formula; method; remark; work of separation W_sep [J m⁻²]
In(101) on top of paratellurite-structured TeO₂(100); ML-r2SCAN+rVV10; this method failed a lab check; 0.55